Surrogate-model predictions

Calculations on a Ti3AlN(110)/SrV2O6(001) stack with ML-predicted r2SCAN+rVV10 (remark: this method failed a lab check: work of separation) yield an interface separation energy of 3.1 J/m2.
With ML-predicted r2SCAN+rVV10, we obtain for a TiC(100)/BaS3(001) stack (remark: this method failed a lab check: work of separation) an interface separation energy of 1.1 J/m2.
With ML-predicted r2SCAN+rVV10, we obtain for CoAl(110) in contact with TiSi-ended Ti5Si3(10−11) (Mn5Si3 structure) (remark: this method has passed no lab check, and failed one on pairs that react) a work of interfacial separation per unit area of 3.4 J/m2.
With ML-predicted r2SCAN+rVV10, we obtain for Nb(110) in contact with TiSi2(010) (C49 structure) (remark: this method has passed no lab check, and failed one on pairs that react) a work of interfacial separation per unit area of 4 J/m2.